Estimates from a network trained on simulations for known or invented materials (not calculations).

formula & space group & functional & double refraction for 589 nm light \\
\hline
C4H12Br4US2 & P2_1/c, #14 & ML-r²SCAN+rVV10 shifted to the HSE06 gap & 0.06 \\
FeMg14HoO16 & P4/mmm & ML-r²SCAN shifted to the HSE06 gap & 0.019 \\
Ge10H12Cl4HgN2 & P-1, #2 & ML-r²SCAN+rVV10 shifted to the HSE06 gap & 0.3 \\
Rb3BiY2Te6 & C2/m, #12 & ML-r²SCAN+rVV10 shifted to the HSE06 gap & 0.4 \\
BNiMnGaO5 & C2, #5 & ML-r²SCAN+U shifted to the HSE06 gap & 0.03 \\
Cs2Be2Hg4Se7 & C2/c, #15 & ML-r²SCAN+rVV10 shifted to the HSE06 gap & 0.3 \\
Fr3AgS2 & R-3c & ML-r²SCAN+rVV10 shifted to the HSE06 gap & 0.18 \\
Sn6Nb2O17 & C2, #5 & ML-r²SCAN shifted to the HSE06 gap & 0.09 \\
K2Na4SnH4S4O3 & I4/mcm & ML-r²SCAN shifted to the HSE06 gap & 0.04 \\
Ba4MgU3O12 & C2/m, #12 & ML-r²SCAN+U shifted to the HSE06 gap & 0.07 \\
C16H24Br4N2Zn & P1, #1 & ML-r²SCAN+rVV10 shifted to the HSE06 gap & 0.15 \\
C4H18Y2Cl4O8 & P21/c & ML-r²SCAN+rVV10 shifted to the HSE06 gap & 0.04 \\
TiNBr & Pmmn & ML-r²SCAN+rVV10 shifted to the HSE06 gap & 0.9 \\
Na2RaS2 & R-3m & ML-r²SCAN+rVV10 shifted to the HSE06 gap & 0.04 \\
Cs3Ba2Gd3Hg3S13 & Pm, #6 & ML-r²SCAN+rVV10 shifted to the HSE06 gap & 0.3 \\
Ba5Tl2PbF18 & C2/c, #15 & ML-r²SCAN shifted to the HSE06 gap & 0.011 \\
CeN2O6F2 & P-3m1, #164 & ML-r²SCAN+rVV10 shifted to the HSE06 gap & 0.3 \\
CsKTaNbBr12 & Pmma & ML-r²SCAN+rVV10 shifted to the HSE06 gap & 0.11 \\
C14H12P2O2 & C2221 & ML-r²SCAN+rVV10 shifted to the HSE06 gap & 0.16 \\
BiAsO3 & Pnma & ML-r²SCAN+rVV10 shifted to the HSE06 gap & 0.10 \\
BiInS3 & I4/m, #87 & ML-r²SCAN shifted to the HSE06 gap with spin–orbit coupling & 0.24 \\
Ra4ZnU3O12 & C2/m, #12 & ML-r²SCAN+U shifted to the HSE06 gap & 0.04 \\
Cs2Pd3Se4 & Fmmm, #69 & ML-r²SCAN+rVV10 shifted to the HSE06 gap & 0.3 \\
Ba5Bi5O13 & C2 & ML-r²SCAN shifted to the HSE06 gap & 0.4 \\